Surrogate-model predictions

Compound	Theory	Remark	Work of interfacial separation [J/m^2]
Fm-3m Co2MnSi(110) on P63/mmc Zr(0001)	estimated r2SCAN+rVV10	-	4.26
tetragonal Hf2Si(001)/trigonal SnSe2(0001) junction	estimated r2SCAN+rVV10	this method failed a lab check: work of separation	3.81